Neural-network predictions for materials that may not exist (not simulated directly).

ML-r2SCAN gives Sr3GdSi8 in R32 (remark: probably metallic, and in good metals electrons carry most of the heat) a minimum lattice thermal conductivity of 0.790 W/m-K. ML-r2SCAN gives Hf3Zr3RuBi2 in P21 (remark: probably metallic, and in good metals electrons carry most of the heat) a minimum lattice thermal conductivity of 0.603 W/m-K. ML-r2SCAN predicts that Ti2Mn2B3MoRh3 in Cmmm (remark: probably metallic, and in good metals electrons carry most of the heat) has a minimum lattice thermal conductivity of 1.57 W/m-K. ML-r2SCAN gives Sr3In8Al3 in Immm (remark: probably metallic, and in good metals electrons carry most of the heat) a minimum lattice thermal conductivity of 0.467 W/m-K.